Machine-learning estimates for materials that may not exist

hexagonal TbPdAl | ML-r2SCAN meta-GGA | resistivity at 300 K: 40.5 μΩ cm
monoclinic Al$_{3}$GaAs$_{3}$P (110) surface (C2), from the bulk band edges | ML-HSE06 hybrid DFT | ionization potential: 5.69 eV
SnAsBr (P41) | ML-GGA-PBEsol | formation energy: -0.29 eV per atom
crystalline Ta$_{3}$YN$_{4}$ on top of HfO$_{2}$ | ML-r2SCAN meta-GGA (remark: a learned potential made the glass) | unrelaxed work of separation: 1.83 J/m²
Ho9In3Se6O2 (P4/nmm) | ML-r2SCAN meta-GGA | shear modulus: 41.6 GPa
Ca4AsPO (I4mm) | ML-r2SCAN meta-GGA (remark: without LO-TO splitting) | highest zone-center phonon frequency: 434 cm⁻¹
CuAsCl (R-3m) | ML-r2SCAN+rVV10 | formation energy: -0.42 eV per atom
orthorhombic ScRuNOF$_{6}$ (Ima2) | ML-r2SCAN meta-GGA | mean electron effective mass: 16.4 electron masses
rhombohedral Ba$_{6}$SrZr(BO$_{3}$)$_{6}$ (R$\bar{3}$), point defect $\mathrm{La_{Ba}}$ | ML-DD-RSH-CAM (remark: further charges may be stable) | transition level above valence band (+1/0): 6.40 eV
orthorhombic MgSi$_{2}$ (010) surface (Cmcm) | ML-r2SCAN meta-GGA | surface energy: 0.69 J/m²
tetragonal Ag$_{2}$PbGeS$_{4}$ (101) surface (I$\bar{4}$2m) | ML-r2SCAN+rVV10 | ionization potential: 5.14 eV
orthorhombic Ca$_{3}$Ag$_{4}$Al$_{4}$ (Immm), neutral point defect $\mathrm{V_{Ca}}$, under calcium-rich conditions | ML-r2SCAN meta-GGA | formation energy: 2.55 eV
orthorhombic CuZn$_{2}$Al (Pmmn) | ML-r2SCAN meta-GGA | shear modulus: 52 GPa
RhSn/Si (111) metal-semiconductor junction, with Al segregated at the interface | ML-r2SCAN meta-GGA | interface energy: 0.07 J/m²
orthorhombic Rb$_{2}$Na$_{14}$Ti$_{3}$O$_{14}$ (Immm), point defect $\mathrm{Y_{Rb}}$, under the most favorable growth conditions for the defect | ML-r2SCAN with HSE06 band edges (remark: further charges may be stable) | formation energy with Fermi level in mid gap: 0.27 eV
Ta3WSe4 (P-6m2) | ML-r2SCAN meta-GGA | resistivity at 300 K: 89 μΩ cm
amorphous Co$_{0.46}$Zr$_{0.39}$B$_{0.15}$ | ML-r2SCAN meta-GGA (remark: a learned potential made the glass) | density: 7.43 g/cm³
Cu host with Se solute at T = 600 K | ML-r2SCAN meta-GGA | free energy of segregation to grain boundaries: -0.81 eV
orthorhombic BiF$_{3}$ (010)/cubic NbRuSb (110) junction | ML-r2SCAN+rVV10 (remark: this method failed a lab check) | work of separation: 1.42 J/m²
amorphous aluminum magnesium oxynitride (Al$_{0.67}$Mg$_{0.33}$O$_{1.004}$N$_{0.22}$) | ML-r2SCAN with HSE06's shift (remark: a learned potential made the glass; this method failed a lab check) | predicted Tauc gap: 4.34 eV
SbS$_{2}$ in bilayer form | ML-r2SCAN+rVV10 (remark: this method failed a lab check) | work of separation: 0.318 J/m²
tetragonal CuGaS$_{2}$ (110)/tetragonal AlInP$_{2}$ (112) [zincblende (110)] junction | ML-r2SCAN+rVV10 (remark: this method failed a lab check) | work of separation: 1.45 J/m²
Li2(NH3BH3)(BH4)2 (Pnma) | ML-r2SCAN meta-GGA | shear modulus: 6.9 GPa
orthorhombic NaLiO (Pnma) | ML-r2SCAN meta-GGA | formation energy: -1.65 eV per atom